Estimated by a model fitted to DFT

Compound & Theory & Remark & W$_{sep}$ [J/m²] \\
\hline
TiRu(100)/hexagonal CdSe(11-20) & surrogate r²SCAN+rVV10 & this method failed a lab check: work of separation & 2 \\
TaS$_{3}$(10-2)/hexagonal GaN(10-10) & surrogate r²SCAN+rVV10 & this method failed a lab check: work of separation & 0.7 \\
Co$_{2}$Si(001)/Mg(10-11) & surrogate r²SCAN+rVV10 & - & 2.6 \\
Ba$_{3}$SnO(110)/ZrRu(110) & surrogate r²SCAN+rVV10 & - & 1.9 \\
CuBS$_{2}$(110)/t-ZrO$_{2}$(001) & surrogate r²SCAN+rVV10 & - & 1.1 \\
HoTe(100)/TaB$_{2}$(0001) & surrogate r²SCAN+rVV10 & - & 2.3 \\
YSi(111)/CaTe(100) & surrogate r²SCAN+rVV10 & this method failed a lab check: work of separation & 0.8 \\
P-31c Ti6O(0001) on P63/mmc SrCuAs(0001) & surrogate r²SCAN+rVV10 & this method failed a lab check: work of separation & 1 \\
Ag$_{3}$Sn(100)/SrPd$_{5}$(0001) & surrogate r²SCAN+rVV10 & - & 3.1 \\
P63/mmc Ru(10-11) on Pnma TcP3(100) & surrogate r²SCAN+rVV10 & this method failed a lab check: work of separation & 3.7 \\
AgInO$_{2}$(01-12)/ScNbO$_{4}$(010) & surrogate r²SCAN+rVV10 & - & 0.9 \\
SrTe(100)/KI(110) & surrogate r²SCAN+rVV10 & - & 0.3 \\
Fd-3m HfMo2(110) on Im-3m Mo(110) & surrogate r²SCAN+rVV10 & - & 5.1 \\
Ni$_{2}$In$_{3}$(10-10)/Fe$_{3}$Si(111) & surrogate r²SCAN+rVV10 & - & 3.5 \\
Ti$_{3}$AlN(100)/SmSF(001) & surrogate r²SCAN+rVV10 & this method failed a lab check: work of separation & 1.8 \\
film of Ti(0001) on BaO-terminated BaSnO$_{3}$(001) & surrogate r²SCAN+rVV10 & this method failed a lab check: a work of adhesion's change between two substrates & 1.6 \\
TaNi$_{2}$(001)/Co$_{2}$FeGa(100) & surrogate r²SCAN+rVV10 & - & 4.5 \\
As$_{2}$SO$_{6}$(001)/BaGeO$_{3}$(001) & surrogate r²SCAN+rVV10 & - & 0.5 \\
YRh$_{2}$(110)/ZrSi$_{2}$(021) & surrogate r²SCAN+rVV10 & - & 3.8 \\
ErAs(100)/SrSe(100) & surrogate r²SCAN+rVV10 & this method failed a lab check: work of separation & 0.5 \\
NbPd$_{3}$(001)/InGaAs$_{2}$(001) [zincblende (100)] & surrogate r²SCAN+rVV10 & this method failed a lab check: work of separation & 2.6 \\
Fm-3m PtIn2(110) on C2/m Ga4GeO8(001) & surrogate r²SCAN+rVV10 & this method failed a lab check: work of separation & 1.3 \\
LaPb$_{3}$(110)/PrMg(111) & surrogate r²SCAN+rVV10 & - & 1.9 \\
HfSi(110)/Na$_{2}$S$_{5}$(011) & surrogate r²SCAN+rVV10 & this method failed a lab check: work of separation & 1.8 \\